Estimates from a network trained on simulations for known or invented materials.

[ML-HSE06 with spin–orbit coupling] junction between In0.1875Al0.8125As and GaP0.5Sb0.5 on GaSb(001) (remark: this method failed a lab check): conduction band lineup (GaP0.5Sb0.5 measured from In0.1875Al0.8125As) = -0.16 eV
[ML-r²SCAN] CoGa3 on top of Si(111): specific interface energy γi = 0.76 J/m^2